Surrogate-model predictions

cubic Na (110)/orthorhombic Co2Si (101) interface; ML-predicted r²SCAN+rVV10; work of separation: 1.57 J/m²
orthorhombic SiS2 (010)/tetragonal NdSF (001) interface; ML-predicted r²SCAN+rVV10; work of separation: 0.34 J/m²
Al (001)/Na2O (111) (antifluorite structure); ML-predicted r²SCAN+rVV10 (remark: this method failed a lab check: a work of adhesion's change between two substrates); work of separation: 0.43 J/m²
tetragonal RuO2 (110)/cubic V (100) interface; ML-predicted r²SCAN+rVV10; work of separation: 6.13 J/m²
hexagonal Zr5Al3C (0001)/cubic MgAg (111) interface; ML-predicted r²SCAN+rVV10; work of separation: 3 J/m²
In (101)/KCl (110) (rock salt structure); ML-predicted r²SCAN+rVV10 (remark: this method failed a lab check: a work of adhesion's change between two substrates); work of separation: 0.34 J/m²
Na(110) on Ti2N(101) (anti-rutile structure); ML-predicted r²SCAN+rVV10 (remark: this method has passed no lab check, and failed one on pairs that react); work of separation: 1.05 J/m²
Pbcn Rh2S3(001) on Fm-3m RbI(110); ML-predicted r²SCAN+rVV10; work of separation: 0.44 J/m²
hexagonal Hf5Al3N (10-10)/cubic TaIr3 (100) interface; ML-predicted r²SCAN+rVV10; work of separation: 5.81 J/m²
Li (110)/HfSi2 (111) (C49 structure); ML-predicted r²SCAN+rVV10 (remark: this method has passed no lab check, and failed one on pairs that react); work of separation: 2.06 J/m²
tetragonal MnGa (001)/tetragonal Nb5Te4 (110) interface; ML-predicted r²SCAN+rVV10; work of separation: 1.74 J/m²
Im-3m Li(110) on Pbcn BiVO4(010); ML-predicted r²SCAN+rVV10 (remark: this method failed a lab check: work of separation); work of separation: 1.79 J/m²
tetragonal Mo2N (001)/hexagonal Mg (10-11) interface; ML-predicted r²SCAN+rVV10; work of separation: 2.64 J/m²
orthorhombic Mg2SiO4 (100)/trigonal La2O3 (01-11) interface; ML-predicted r²SCAN+rVV10; work of separation: 1.18 J/m²
rhombohedral Bi (01-12)/cubic Ir (100) interface; ML-predicted r²SCAN+rVV10; work of separation: 3.22 J/m²
cubic Co (110)/rhombohedral Mo3Te4 (10-11) interface; ML-predicted r²SCAN+rVV10; work of separation: 1.64 J/m²
tetragonal Cu2ZnSiTe4 (110)/tetragonal CoF2 (101) interface; ML-predicted r²SCAN+rVV10; work of separation: 0.46 J/m²
tetragonal V3B2 (110)/tetragonal CsN3 (110) interface; ML-predicted r²SCAN+rVV10 (remark: this method failed a lab check: work of separation); work of separation: 0.44 J/m²
tetragonal V3B2 (110)/cubic Pt (100) interface; ML-predicted r²SCAN+rVV10; work of separation: 6.4 J/m²
hexagonal MoN (10-10)/tetragonal Cu2CdSnS4 (001) interface; ML-predicted r²SCAN+rVV10 (remark: this method failed a lab check: work of separation); work of separation: 1.32 J/m²
orthorhombic Fe3C (010)/rhombohedral Ni3C (01-12) interface; ML-predicted r²SCAN+rVV10; work of separation: 5.42 J/m²
tetragonal Fe2B (101)/hexagonal Zr5Al3C (10-10) interface; ML-predicted r²SCAN+rVV10; work of separation: 3.52 J/m²
Bi(0001) on YB-ended YB2(11−21) (aluminium diboride structure); ML-predicted r²SCAN+rVV10 (remark: this method has passed no lab check, and failed one on pairs that react); work of separation: 0.98 J/m²
tetragonal MoO2 (101)/orthorhombic PbZrO3 (011) interface; ML-predicted r²SCAN+rVV10 (remark: this method failed a lab check: work of separation); work of separation: 1.33 J/m²
monoclinic CoGe (001)/orthorhombic HfTe5 (010) interface; ML-predicted r²SCAN+rVV10; work of separation: 1.24 J/m²
P63/mmc Tc(0001) on P4132 Mo3Al2C(100); ML-predicted r²SCAN+rVV10; work of separation: 4.52 J/m²
cubic VTc (100)/tetragonal Sn (100) interface; ML-predicted r²SCAN+rVV10; work of separation: 3.84 J/m²
monoclinic Pt5Se4 (001)/cubic Nb3Au (110) interface; ML-predicted r²SCAN+rVV10; work of separation: 3.5 J/m²
Fm-3m Fe3Al(100) on I41/amd LuPO4(110); ML-predicted r²SCAN+rVV10 (remark: this method failed a lab check: work of separation); work of separation: 1.06 J/m²
Sr (001)/SnO2-ended BaSnO3 (001) (cubic perovskite structure); ML-predicted r²SCAN+rVV10 (remark: this method failed a lab check: a work of adhesion's change between two substrates); work of separation: 2.66 J/m²
Fm-3m TaC(100) on F-43m AlSb(100); ML-predicted r²SCAN+rVV10 (remark: this method failed a lab check: work of separation); work of separation: 1.41 J/m²
tetragonal Ti5Se4 (110)/hexagonal Cr2AlC (10-10) interface; ML-predicted r²SCAN+rVV10; work of separation: 1.04 J/m²